Estimated by a model fitted to DFT

Compound  Symmetry  Case  Method  Result
monoclinic HfO2  -  Ba-on-Hf substitution in the first coordination shell of the Hf interstitial  ML-predicted HSE06  complex binding energy, Ba_Hf(-2) + Hf_i(0) → Ba_Hf–Hf_i(-2) 0.68 eV
bixbyite In2O3  -  first-neighbour pair formed by Te at a site normally held by O and the O vacancy  ML-HSE06  binding energy (positive if they attract) (between neutral defects) 0.8 eV
wurtzite BeO  P63mc  Li_Be-Si_Be pair  ML-estimated HSE06  binding energy with the Fermi level at the valence band's top 0.32 eV
monoclinic ZrO2  -  C_Zr-I_O complex  ML-HSE06  binding energy (positive if they attract) (C_Zr(0) + I_O(+1) → C_Zr–I_O(+1)) 2.21 eV